amorphous Al62B38 oxide was studied in ML-r²SCAN+rVV10 (remark: a learned potential made the glass), where its Young's modulus E equals 111 GPa.
amorphous yttrium-phosphorus (95 at.% Y and 5 at.% P, 3.318 g/cc) was studied in ML-r²SCAN+rVV10 (remark: a learned potential made the glass), where its Young's modulus E equals 95 GPa.
Within ML-r²SCAN+rVV10, amorphous Ta70Al25Si5 oxide (remark: a learned potential made the glass) is found to have a Young's modulus E of 93 GPa.
non-crystalline Al-Zr-Ca-Ta-O (cation ratio Al:Zr:Ca:Ta = 48:22:18:12) was studied in ML-r²SCAN+rVV10 (remark: a learned potential made the glass), where its Young's modulus E equals 117 GPa.